Neural-network predictions (not calculations):

[ML-HSE06] tetragonal Ag2AlLuO4 (I-4, tetragonal), (2 1 1) slab, from the bulk band edges: electron affinity = 4.1 eV
[ML-HSE06] monoclinic OP2 (P21/c, monoclinic), (1 0 -1) slab, from the bulk band edges: electron affinity = 3.8 eV
[ML-r2SCAN+rVV10] orthorhombic La4Bi2S9 (Pnma, orthorhombic), (2 0 1) slab, from the bulk band edges: electron affinity = 4.3 eV
[ML-HSE06] monoclinic SrCoTi2O6 (C2/c, monoclinic), (0 1 0) slab, from the bulk band edges: electron affinity = 2.3 eV
[ML-HSE06] FrCoF6 (P41212), (100) surface, from the bulk band edges: electron affinity = 7.0 eV
[ML-r²SCAN] tetragonal YAsS4 (I41/a, tetragonal), (0 0 1) slab, from the bulk band edges: electron affinity = 4.9 eV
[ML-HSE06] rhombohedral La2MgSnO6 (R-3, rhombohedral), (0001) slab, from the bulk band edges: electron affinity = -0.6 eV
[ML-r2SCAN+rVV10] cubic Mg3As2 (Pm-3m, cubic), (2 1 1) slab, from the bulk band edges: electron affinity = 3.2 eV
[ML-HSE06] CrBiSe3 (Pnma), (101) surface, from the bulk band edges: electron affinity = 4.1 eV
[ML-HSE06] Ho3GaS6 (Cmc21), (110) surface, from the bulk band edges (remark: 4f levels left out): electron affinity = 3.4 eV
[ML-HSE06] AgCd2PS4 (Pmn21), (010) surface, from the bulk band edges: electron affinity = 3.9 eV
[ML-r²SCAN] tetragonal Zn5Sb2Te4 (P42/mnm, tetragonal), (0 0 1) slab, from the bulk band edges: electron affinity = 4.1 eV
[ML-r²SCAN] monoclinic SrCo2(SeO3)2Cl2 (P21, monoclinic), (0 0 1) slab, from the bulk band edges: electron affinity = 3.6 eV
[ML-HSE06] tetragonal HfWO4 (I41md, tetragonal), (1 0 0) slab, from the bulk band edges: electron affinity = 3.7 eV
[ML-HSE06] monoclinic CuNiW2O8 (C2/m, monoclinic), (1 0 0) slab, from the bulk band edges: electron affinity = 5.8 eV
[ML-r2SCAN+U] trigonal Ba14Ni9Te7MoO48 (P-3m1, trigonal), (21-32) slab, from the bulk band edges: electron affinity = 2.7 eV